Properties predicted by machine learning for possibly hypothetical materials

When largely disordered La<sub>3</sub>Mg on a-Al<sub>2</sub>O<sub>3</sub> is calculated with ML-r2SCAN (remark: a learned potential made the glass; this method failed a lab check), the metal gate effective work function is 3.28 eV.
We ran ML-r2SCAN on the (101) surface of KScSiS4 in Imma (from the bulk band edges) and found that its ionization potential (IP) is 4.55 eV.
When Y2ScCr6N9 in R-3 is calculated with ML-HSE06, the estimated electronic band gap is 2.18 eV.
When Fm-3m KF(100) on P4/nmm PaAs2(001), fit 2 is calculated with ML-r2SCAN+rVV10 (remark: this method failed a lab check), the interfacial work of separation is 0.29 J m⁻².
We ran ML-r2SCAN on the (110) face of SnZn<sub>2</sub>GeN<sub>4</sub> in #31 (from the bulk band edges) and found that its ionization potential (IP) is 5.53 eV.
We ran ML-r2SCAN on PrAlSi6B4Ru4 in C2 and found that its G-modulus is 119 GPa.
We ran ML-r2SCAN+rVV10 with HSE06 band edges on a film of cubic Cu<sub>3</sub>Au (100) on cubic SrZrO<sub>3</sub> (110), fit 2 (remark: this method failed a lab check) and found that its n-type Schottky barrier height is 1.24 eV.
We ran ML-r2SCAN+U+rVV10 on Pt<sub>2</sub>AgMn<sub>4</sub>MgBr<sub>20</sub> in #2 and found that its conduction-band effective mass is 4.4 m0.
When Ga<sub>2</sub>AsSb with an a-Ti<sub>0.6</sub>Al<sub>0.4</sub>O<sub>1.31</sub>N<sub>0.33</sub> overlayer is calculated with ML-r2SCAN with hybrid band edges (remark: a learned potential made the glass; this method failed a lab check), the conduction band offset (barrier for electrons) is 1.11 eV.
When the (011) face of Sr<sub>14</sub>H<sub>28</sub>CoN<sub>2</sub>O<sub>12</sub> in #2 is calculated with ML-r2SCAN+U+rVV10, the surface energy per unit area is 0.60 J m⁻².
When ScTiVO4 in P1 is calculated with ML-r2SCAN+U, the estimated electronic band gap is 1.13 eV.
We ran ML-HSE06 on C<sub>3</sub>H<sub>5</sub>KN<sub>4</sub>O<sub>3</sub>S in #14 and found that its estimated electronic band gap is 6.00 eV.